triclinic K8Ba2U3Mo3O24 (space group #2) by ML-r2SCAN shifted to the HSE06 gap with spin–orbit coupling => estimated absorption onset relative to the band gap 0.279 eV
Cs6HF5 (space group C2/m) by ML-r2SCAN+rVV10 shifted to the HSE06 gap => estimated absorption onset relative to the band gap 0.194 eV
Sr2CuF6 (space group I4/mmm) by ML-r2SCAN shifted to the HSE06 gap => estimated absorption onset relative to the band gap 0.411 eV
monoclinic C12F11Br3O5 (space group #4) by ML-r2SCAN+rVV10 shifted to the HSE06 gap => estimated absorption onset relative to the band gap 0.067 eV